{"formula": "HfCo6Al5", "sg": "Cmmm", "xc": "ML-r2SCAN meta-GGA", "predicted bandgap energy [eV]": 0.0}
{"formula": "Na₃Bi₂ScS₆", "sg": "C2/m", "case": "O_S", "xc": "an ML model of the study of a defect (r2SCAN, against HSE06's band edges)", "remark": "further charges may be stable", "E_f(defect) at E_F = (E_V + E_C)/2 for the most favorable chemical potentials [eV]": 1.0}
{"formula": "silicon disulfide", "sg": "P3̄m1", "case": "N_S", "xc": "ML-r2SCAN+rVV10 with HSE06 band edges", "remark": "further charges may be stable", "(1-/0) charge transition level above the VBM [eV]": 0.8}
{"formula": "Hf₄₀.₄Ba₁.₂O₁₁.₁N₄₇.₃ glass", "xc": "ML-r2SCAN+rVV10", "remark": "a learned potential made the glass", "Young's modulus [GPa]": 163}